| Compound | Space group | System | Functional | Remark | Result |
|---|---|---|---|---|---|
| NaY6Zr2N9 | R3m | - | ML-DFT-HSE06 | - | predicted VBM–CBM gap 1.4 eV |
| CaAuPtC | P4/nmm | - | ML-DFT-r2SCAN | - | predicted VBM–CBM gap 0.0 eV |
| LiAlGeO4 | P4122 | (001) surface, from the bulk band edges | ML-DFT-r2SCAN | - | E_vac − E_VBM 7.2 eV |
| largely disordered Sr on amorphous SiO2 | - | - | ML-DFT-r2SCAN | a learned potential made the glass; this method failed a lab check | effective work function 2.8 eV |
| Ba2Mg6ZnIn(01-12) slab | R-3m | - | ML-DFT-r2SCAN | - | vacuum work function 2.8 eV |
| NiAl(110)/1L-Bi2Te3 junction | - | - | ML-r²SCAN+rVV10 | - | unrelaxed work of separation W_sep 1.0 J/m2 |
| IrGa contact on Si(110), with Pd segregated at the interface | - | - | ML-r²SCAN with HSE06 band edges | this method failed a lab check | Schottky barrier to the conduction band 0.7 eV |
| NdBi2O4I | P4/mmm | Sr on Bi's site | ML-r²SCAN with HSE06 band edges | further charges may be stable; 4f levels left out | ε(1+/0) − Ev 0.0 eV |
| Yb2CdSi2 | Cm | - | ML-r²SCAN+rVV10 | - | formation enthalpy -0.6 eV/atom |
| Tc7Cr(01-12) slab | R-3m | - | ML-RPBE | - | ΔE_OH* (RPBE) -0.7 eV |
| C14H12Cl2O8 | P-1 | - | ML-DFT-HSE06 | - | predicted VBM–CBM gap 3.6 eV |
| MnInBTe3 | P21/m | - | ML-DFT-HSE06 | - | predicted VBM–CBM gap 0.4 eV |
| AgNb4P2S20 | C2/c | - | ML-r²SCAN+rVV10 | - | predicted VBM–CBM gap 0.1 eV |
| Y4RuS3 | Pm-3m | sulfur vacancy hopping, path: the easiest | ML-r²SCAN+rVV10 on a learned potential's paths | - | Em 2.6 eV |
| Si0.75Ge0.125Sn0.125/Si0.84375Ge0.15625 heterojunction, pseudomorphic on Si0.75Ge0.25(001) | - | - | ML-HSE06+SOC | this method failed a lab check | conduction band offset (Si0.84375Ge0.15625 relative to Si0.75Ge0.125Sn0.125) 0.0 eV |
| Ta2O5 | Pmma | - | ML-r²SCAN+U | - | static dielectric constant ε0 39 |